Hf3V8Sn (P3m1) / ML-DFT-r2SCAN / energy of formation -0.02 eV/atom
Cs2RaNb2O7 (I4/mmm) / ML-DFT-r2SCAN / mean electron mass 0.52 m_e
lithium chloride (001)/osmium (0001) interface / ML-r²SCAN+rVV10 (remark: this method failed a lab check) / work of separation 0.46 J/m²
barium in tungsten at 600 K / ML-DFT-r2SCAN / free energy of segregation to grain boundaries -3.08 eV
amorphous SiO2/HfO2 with an oxide layer of 50% Gd and 50% Ti / ML-DFT-r2SCAN (remark: a learned potential made the glass; this method failed a lab check; the HfO2 is largely crystalline) / threshold shift -0.221 V
BaHf(BO3)2 (R-3c), silicon replacing boron (Si(B)) / ML-DFT-HSE06 (remark: further charges may be stable) / transition level above valence band (0/-1) 4.14 eV
CaLa2Te4 (I-42d) / ML-DFT-r2SCAN / electronic permittivity by r2SCAN 9.7
Sc3Fe4Ge4 (Immm) / ML-DFT-PBEsol / phonon-limited resistivity at 300 K 112 μΩ cm
Th2CSe (R-3m), (10-11) facet / ML-DFT-r2SCAN / surface energy 1.27 J/m2
Rb6CrTe2CO5 (Pbam) / ML-r²SCAN+rVV10 / estimated band gap 1.30 eV
BaY2O4 (Fd-3m) / ML-DFT-r2SCAN (remark: without LO-TO splitting) / top optical phonon 560 cm-1
Sr3P2 (Ia-3), neutral phosphorus vacancy defect (Vac(P)), P-rich conditions / ML-DFT-r2SCAN / defect formation energy 3.47 eV
Ba3P2O8 (0001)/hafnium silicate (100) / ML-r²SCAN+rVV10 (remark: this method failed a lab check) / work of separation 0.56 J/m²
Si3Cu gate electrode on amorphous zirconia / ML-DFT-r2SCAN (remark: a learned potential made the glass) / unrelaxed work of separation 1.90 J/m²
KTaxSb1−xO3 (x = 0.5)/Y0.5Bi0.5Al0.25Sc0.75O3, strained to Sr0.5Pb0.5TiO3 (001) / an ML model of a dielectric-dependent hybrid+SOC (remark: this method failed a lab check) / electron barrier from the first layer into the second 0.24 eV
a-Ge39Si7Sb23S31 / ML-DFT-HSE06 (remark: a learned potential made the glass) / estimated gap without tail states 1.57 eV
Rb2SnS4 (P21/c) / ML-r²SCAN+rVV10 / bulk modulus 17.3 GPa
GeIrSe (P21), Cl on Se's site / ML-DD-RSH-CAM (remark: further charges may be stable) / transition level above valence band (+1/0) 0.64 eV
LaMgCu4Au2 (F-43m) / ML-DFT-r2SCAN / plasma frequency 4.40 eV
BaHfxTi1−xO3 (x = 0.25)/barium stannate, strained to LaScO3 (001) / an ML model of a dielectric-dependent hybrid+SOC (remark: this method failed a lab check) / hole barrier from the first layer into the second 0.60 eV
crystalline NbW gate electrode on amorphous hafnium oxide / ML-DFT-r2SCAN (remark: a learned potential made the glass; this method failed a lab check) / effective work function 3.86 eV
AgAl2AsSe2 (I-4m2) / ML-DFT-r2SCAN / hole mass 0.97 m_e
Ca2V2O7 (P-1), (001) facet / ML-DFT-r2SCAN / adsorption energy of HCOO by r2SCAN -0.14 eV
V3MoAl2C2 (P63/mmc) / ML-DFT-HSE06 / estimated band gap 0.00 eV
LiLaBaTeO6 (Pc) / ML-HSEsol / estimated band gap 5.31 eV
diamond (111) contacted by dicobalt silicide / ML-DFT-r2SCAN / interface energy 3.57 J/m²
GeFe14Ga (Cmmm) / ML-DFT-r2SCAN / plasma frequency 4.47 eV
amorphous Te68Si32 oxide / ML-r²SCAN+rVV10 (remark: a learned potential made the glass) / density 4.70 g/cm³
TlBaO3 (I4/mcm) / ML-r²SCAN, quasi-harmonic to first order / mean linear thermal expansion at 300 K by r2SCAN 19.0 10⁻⁶/K
Sc3Al (Pm-3n), Al and Sc on each other's sites, charge: 0 / ML-DFT-r2SCAN / energy to exchange two nearby atoms 1.31 eV
Ca2MnCl6 (P1) / ML-r²SCAN+U / shear modulus 9.2 GPa
SrxPb1−xHfO3 (x = 0.5)/barium titanate, strained to BaSnO3 (001) / an ML model of a dielectric-dependent hybrid+SOC (remark: this method failed a lab check) / hole barrier from the first layer into the second 0.38 eV